Output of a DFT surrogate (not calculations).

1. Pb(111)/MgSiN₂(100) stack: ML-r2SCAN+rVV10 (remark: this method failed a lab check) W_sep 1.02 J/m^2
2. Ag(001)/Ta₂C(0001) stack: ML-r2SCAN+rVV10 (remark: this method failed a lab check) W_sep 3.27 J/m^2
3. Al(111)/Sn-terminated CaSnO₃(010) stack: ML-r2SCAN+rVV10 (remark: this method failed a lab check) W_sep 2.20 J/m^2
4. RuAl(110) on MoO2(010) (tugarinovite structure): ML-r2SCAN+rVV10 (remark: this method failed a lab check) W_sep 2.11 J/m^2